# ML estimates for materials that may not exist (not simulated directly)

Compound, Method, Interface energy [J/m2]
ZrB₁₂ contact on ZnS(001), ML-r2SCAN, 1.36
NbSn2 on InP(001), ML-r2SCAN, 0.75
Y2Au on Si(110), ML-r2SCAN, -0.16
Hf contact on AlN(0001̄), ML-r2SCAN, 0.27
Zr₂Si contact on CdTe(110), ML-r2SCAN, 0.67
Yb contact on α-Ga₂O₃(112̄0), ML-r2SCAN, -6.83
ZrNi on AlGaAs2(110), ML-r2SCAN, 0.08
CoAl contact on F-terminated diamond(001), ML-r2SCAN, -2.29
PdSn₄ contact on GaSb(001), ML-r2SCAN, 0.45
PdSb contact on α-Ga₂O₃(0001), ML-r2SCAN, 1.41
Ti₂Cu₃ contact on AlGaN₂(0001), ML-r2SCAN, -0.37
PdGa contact on InP(110), ML-r2SCAN, 0.86
Hf₂Cu contact on GaAs(110), ML-r2SCAN, -0.05
RhSi contact on Ge(001), ML-r2SCAN, 1.16
YSe contact on GaP(001), ML-r2SCAN, 0.05
PdGa contact on AlGaN₂(0001), ML-r2SCAN, 1.63
"Y₂C contact on Si(111), with Li segregation", ML-r2SCAN, -0.43
Hf3Si2 on Ge(110), ML-r2SCAN, 0.82
ErGa2 on CdSe(000-1), ML-r2SCAN, -0.60
TiAl2 on diamond(111), ML-r2SCAN, 2.89
CaGe₂ contact on CdTe(110), ML-r2SCAN, -0.71
HfSi contact on AlP(110), ML-r2SCAN, 1.03
RuAl contact on InAlAs₂(001), ML-r2SCAN, 1.03
Hf contact on Ge(001), ML-r2SCAN, -0.94
Mo₃S₄ contact on Ga₂AsP(110), ML-r2SCAN, 0.74
Pt3Ga on BeTe(110), ML-r2SCAN, 0.62
Sr on β-Ga2O3(-201), ML-r2SCAN, -5.31
FeAl on ZnO(0001), ML-r2SCAN, -2.58
Mo on GaN(000-1), ML-r2SCAN, 1.54
ScIn₃ contact on BAs(001), ML-r2SCAN, 0.36
RhGa contact on Ga₂AsSb(001), ML-r2SCAN, 0.80
WNi₄ contact on 4H-SiC(0001̄), ML-r2SCAN, 1.30